Estimates, from a fitted model

# ML-estimated C_12 [GPa]; ML-estimated volume per atom [Å³]; ML-estimated Debye temperature [K]
LaBr2Cl 23 29.9 191
potassium scandium aluminum oxide (K2Sc2Al2O7) 80 13.44 548
Eu0.85Sr0.15S 15 26.6 269
Sr0.96Ba0.04GaPO (P63mc, no. 186) 48 19.80 369
cobalt germanide (Co3Ge) 140 11.36 391
lead magnesium tantalum sulfide (Pb3MgTa2S9) 29 22.4 220
lanthanum samarium oxide (La0.9Sm0.1O2) 100 15.41 393
Y0.98Te0.02 (P63/mmc) 29 33.1 243
MnClF (P4/nmm, no. 129) 44 17.43 309
MgRuO3 150 10.26 541
europium mercury chloride (Eu2Hg3Cl10) 17 27.4 149
gold sulfide (AuS) 30 21.0 143
lithium cadmium fluoride (LiCdF3) (Pm-3m, no. 221) 44 11.96 360
LiBrO3 (P213, no. 198) 19 13.33 328
Cs3PrCl3Br3 9 40.8 128
ordered RbHf0.5Ti0.5Cl5 8 28.8 160
SiS2O8 28 11.63 510
Ag-Pd compound Ag0.98Pd0.02 90 16.99 229
CePdIn5 37 23.8 217
Al0.784Co6.32H0.016W0.88 170 11.53 456
CoEr2O4 120 12.79 392
silver telluride (Ag0.4Te0.6) 35 26.9 147
RbMgCl2I 15 29.8 185
Ti0.3Au1.7 140 16.68 182